Rough figures, taken from calculations and perturbed at random

approximate r2SCAN gives interstitial As (As_i) diffusion in zircon-type hafnium silicate (-1 charge state) a migration energy along [0 0 1] of 0.69 eV.

approximate HSE06 gives interstitial K (K_i) diffusion in 4H-silicon carbide (+1 charge state) (remark: r2SCAN's barrier changed by -0.42 eV from the smaller supercell to the larger, so it may not be converged in the cell's size; At the highest saddle the closed shell isn't the lowest electronic state) a 2D migration barrier in the (0 0 1) plane of 1.84 eV.